ScCrNiPt (Pmmm) was studied in ML-r2SCAN, where its cohesive energy equals 5.05 eV/atom. La₂PdPt₃Ge₄ (P4̄m2) was studied in ML-r2SCAN, where its cohesive energy equals 5.50 eV/atom. Zr5As3Te (C2/c) was studied in ML-r2SCAN, where its cohesive energy equals 5.53 eV/atom. Within ML-r2SCAN, La2(VO2)(VO3) (Ima2) is found to have a cohesive energy of 6.50 eV/atom.